Machine-learning estimates, not calculations

[ML-estimated HSE06] polar orthorhombic HfO2, La atom occupying a Hf site paired with P at an O site (remark: shallow levels aren't counted): transition level above valence band (+2/0) = 2.59 eV
[ML-HSE06] C [Fd-3m], As in place of one C atom next to a Bi_C substitution (remark: shallow levels aren't counted): transition level above valence band (+1/0) = 1.95 eV
[ML-predicted HSE06] bulk 2H-WSe2, Cu on W's site next to N on Se's site (remark: shallow levels aren't counted): ε(-1/-2) above the valence band maximum = 0.78 eV
[surrogate HSE06] 2H-AlN, Mn substituting for Al as a nearest neighbour of one B atom in place of a host Al atom (remark: shallow levels aren't counted): +2/+1 level, VBM-referenced = 0.84 eV
[estimated HSE06] 2H-WS2 [P63/mmc], Mo_W-Mn_i pair (remark: shallow levels aren't counted): +1/0 ionization level above the VBM = 1.25 eV
[ML-predicted HSE06] 4H-SiC, nearest-neighbor pair of sulfur on the carbon site and a sodium atom occupying a carbon site (remark: shallow levels aren't counted): +3/+2 ionization level above the VBM = 0.52 eV
[ML-HSE06] wurtzite GaN, substitutional tantalum on the gallium sublattice next to interstitial nitrogen (remark: shallow levels aren't counted): 0/-1 ionization level above the VBM = 3.15 eV
[ML-estimated HSE06] α-quartz SiO2, Sn-on-Si substitution adjacent to substitutional Nb on the Si site (remark: shallow levels aren't counted): location of ε(+1/0) above the valence band edge = 4.39 eV
[ML-predicted HSE06] zinc-blende BAs, Ga on the B site beside Ag on the B site (remark: shallow levels aren't counted): energy of the +1/0 transition above the valence band top = 0.2 eV
[estimated HSE06] zinc-blende GaAs [F-43m], nearest-neighbor pair of substitutional Li on the Ga sublattice and an Al atom occupying a Ga site (remark: shallow levels aren't counted): -1/-2 level, VBM-referenced = 0.32 eV
[ML-HSE06] c-BN, complex of a Ge atom occupying a B site and a Si_B substitution (remark: shallow levels aren't counted): 0/-2 charge-state transition energy above the VBM = 5.76 eV
[surrogate HSE06] α-quartz GeO2 [P3121], complex of a single Sc atom replacing Ge and the Zn_Ge substitutional defect at nearest-neighbour separation (remark: shallow levels aren't counted): transition level above valence band (0/-1) = 2.1 eV